- SrZnOS (C2): ML-DFT-HSE06 estimated minimum direct band gap with spin-orbit coupling 3.74 eV
- AgAlTeS (Cc): ML-r²SCAN+rVV10 estimated minimum direct band gap with spin-orbit coupling 1.89 eV
- Ac2ScGaO6 (P21/c): ML-GW (G₀W₀@r²SCAN) estimated minimum direct band gap with spin-orbit coupling 6.79 eV
- K2Y4Cr16O49 (P-1): ML-DFT-HSE06 estimated minimum direct band gap with spin-orbit coupling 2.34 eV
- Cs8AlSn4Hg3 (P21/c): ML-DFT-r2SCAN estimated minimum direct band gap with spin-orbit coupling 0.60 eV
- BaGeTe3 (P21/c): ML-DFT-HSE06 estimated minimum direct band gap with spin-orbit coupling 1.03 eV
- V14Mo14PoO76 (R3): ML-DFT-HSE06 estimated minimum direct band gap with spin-orbit coupling 1.50 eV
- Sr2PbS4 (P21/m): ML-GW (G₀W₀@r²SCAN) estimated minimum direct band gap with spin-orbit coupling 2.25 eV
- SrCuAuI4 (P-1): ML-r²SCAN+rVV10 estimated minimum direct band gap with spin-orbit coupling 1.76 eV
- IrSbS3 (Pnma): ML-DFT-HSE06 estimated minimum direct band gap with spin-orbit coupling 1.47 eV
- GeIrTe (Pbca): ML-DFT-HSE06 estimated minimum direct band gap with spin-orbit coupling 1.23 eV
- Zn4TeSe2O (I-42m): ML-DFT-HSE06 estimated minimum direct band gap with spin-orbit coupling 1.49 eV
- KLiSnTe3 (P21/m): ML-DFT-HSE06 estimated minimum direct band gap with spin-orbit coupling 0.73 eV
- Cs2Sn2O5 (C2/m): ML-DFT-r2SCAN estimated minimum direct band gap with spin-orbit coupling 2.86 eV
- RbCu2ICl2 (P21/m): ML-DFT-HSE06 estimated minimum direct band gap with spin-orbit coupling 3.47 eV
- Mg3Zn2InCu7Se10 (Cc): ML-r²SCAN+rVV10 estimated minimum direct band gap with spin-orbit coupling 0.38 eV
- Rb3Sc2IrO6 (C2/m): ML-DFT-r2SCAN estimated minimum direct band gap with spin-orbit coupling 2.42 eV
- Bi3AlSe6 (I4/mmm): ML-DFT-HSE06 estimated minimum direct band gap with spin-orbit coupling 0.61 eV
- Ag3BiTe3 (R-3): ML-DFT-HSE06 estimated minimum direct band gap with spin-orbit coupling 0.81 eV
- Na3Zn2PaO6 (P-3m1): ML-DFT-HSE06 estimated minimum direct band gap with spin-orbit coupling 4.13 eV
- BaIn2Te2Po2 (Cccm): ML-r²SCAN+rVV10 estimated minimum direct band gap with spin-orbit coupling 0.85 eV
- RbKIn2Te4 (I422): ML-DFT-HSE06 estimated minimum direct band gap with spin-orbit coupling 2.00 eV
- Sc(TeO3)Cl (Pnma): ML-DFT-r2SCAN estimated minimum direct band gap with spin-orbit coupling 4.27 eV
- Hf3TlAsSeO12 (P-1): ML-DFT-r2SCAN estimated minimum direct band gap with spin-orbit coupling 3.66 eV
- Ca2I3Br (P-3m1): ML-r²SCAN+rVV10 estimated minimum direct band gap with spin-orbit coupling 4.05 eV
- AgAlSnO4 (I-4): ML-DFT-HSE06 estimated minimum direct band gap with spin-orbit coupling 2.78 eV
- Ba3Hf2O7 (I4/mmm): ML-DFT-r2SCAN estimated minimum direct band gap with spin-orbit coupling 4.25 eV
- Ca3Y7Ga11Pb7O44 (C2/c): ML-DFT-HSE06 estimated minimum direct band gap with spin-orbit coupling 2.83 eV
- CsTlMg2I6 (R3): ML-r²SCAN+rVV10 estimated minimum direct band gap with spin-orbit coupling 3.25 eV
- MgLa2Te4 (Cmcm): ML-r²SCAN+rVV10 estimated minimum direct band gap with spin-orbit coupling 1.17 eV
- Na5RhTi2Se8 (C2/m): ML-r²SCAN+rVV10 estimated minimum direct band gap with spin-orbit coupling 0.79 eV
- Pa2Ag2Se3S3 (I41/a): ML-DFT-HSE06 estimated minimum direct band gap with spin-orbit coupling 1.33 eV